Surrogate-model predictions for materials that may not exist (not calculations):

## Fe15CrSrGe4 (I4mm)
ML-DFT (r2SCAN) results
predicted bandgap energy: 0.0 eV

## ScAg2O4 (C2/c)
ML-r²SCAN+U results
predicted bandgap energy: 0.5 eV

## a-HfO2 with a largely disordered Sc3Os metal gate
ML-DFT (r2SCAN) results
remark: a learned potential made the glass
work of separation with slabs frozen at the interface geometry: 4.4 J m-2

## amorphous Sr-Zn-Ga-O (cation ratio Sr:Zn:Ga = 57:22:21)
ML-r²SCAN with HSE06's shift results
remark: a learned potential made the glass; this method failed a lab check
predicted optical band gap (Tauc): 3.5 eV